Estimated by a model fitted to DFT

When B on Zr's site next to Si on Zr's site in monoclinic ZrO2 (P21/c) is calculated with surrogate HSE (remark: shallow levels aren't counted), the transition level below conduction band (-1/-3) is 0.27 eV.